Wherever a method is named below, the value is a machine-learned estimate of what it would give, not a calculation or measurement. Some random noise has been added.

Within estimated r2SCAN, the dopant segregation energy (positive if the dopant prefers the semiconductor interior to every interface site) for interstitial manganese at the interface that Si (001) forms with Ta2Si (CuAl2 type) (remark: an idealized interface) comes to -2.33 eV.
Here the solute segregation energy (energy with the dopant at its preferred interface site less that with it in the semiconductor) for the Mg (hcp)/Si (001) heterointerface hosting a substitutional indium atom (remark: an idealized interface) is given by estimated r2SCAN as -1.68 eV.
When the complex formed when an extra manganese atom between lattice sites joins a dopant-vacancy complex of composition P2V in diamond cubic Si (Fd-3m) is treated with estimated HSE06, the sequential binding energy (energy with which the preformed neutral cluster holds one further neutral interstitial) is about 3.1 eV.
Entry for the defect in diamond-cubic germanium made by adding a single silver interstitial to a monovacancy with four B substituted in its first shell (remark: all defects neutral): estimated HSE06 stepwise interstitial binding energy = 3.3 eV.
Estimated segregation energy per dopant atom for one titanium atom in an interstitial position at the V3Ge/SiGe (110) interface (remark: an idealized interface) (estimated r2SCAN): -2.2 eV.
For a film of Tl (0001) on W2C (111) with 1.2e15 manganese atoms per square centimetre at the interface (remark: not checked against measurements), the estimated r2SCAN relaxed separation work (lower of the values for leaving the impurity on the film or on the substrate) is 2.1 J m-2.
Based on estimated r²SCAN+rVV10, the relaxed work of separation (cost per unit area of detaching the film, with the impurity on the more favourable face) for an overlayer of Co (0001) on TiC (110) with manganese at an areal density of 11.4 nm^-2 at the buried interface (remark: this method has passed no lab check, and failed one on pairs that react) is estimated at 3.7 J m-2.
System: a vacancy–Sc defect pair (Vac_Mo–Sc_Mo) in 2H-molybdenum disulfide (P6_3/mmc, No. 194); functional: estimated HSE06; pairing energy (positive means attraction) for neutral pair from neutral constituents: about 0.4 eV.
Estimated binding energy (positive if they attract) (between neutral defects) for substitutional lanthanum on the silicon site complexed with a zinc interstitial defect in 3C-silicon carbide (F-43m) (estimated HSE06): 2.41 eV.
Question: For the Na_Ge-V_Si associate in zinc-blende SiGe (alloy in an ordered configuration), what is the binding energy (positive if they attract) (between neutral defects) in estimated HSE06? Answer: 3.0 eV.
Note that the estimated r2SCAN impurity-modified work of separation for Ni2Si (100) coated with Sb (0001), with 10.8 atoms of hydrogen per square nanometre at the boundary (remark: not checked against measurements) is 0.4 J m-2.
According to estimated r2SCAN, the segregation energy (dopant energy at the best interface site minus that inside the semiconductor) for carbon on the Si sublattice sitting between the TaNi2Ga film and the Si (110) surface (remark: an idealized interface) equals -0.9 eV.
For the relaxed work of adhesion for Pd (001)/RuO2 (101) with 7.5e14 carbon atoms per square centimetre between film and substrate (remark: this method has passed no lab check, and failed one on pairs that react), the estimated r²SCAN+rVV10 value is 2.0 J m-2.
Checked the estimated HSE06 association energy for neutral defects (positive = bound) for an Y dopant on a La site next to an O self-interstitial in A-La2O3 and got 0.4 eV.
